FrUF6 in R-3
functional: ML-r2SCAN+U
mean electron effective mass: 22.5 m_e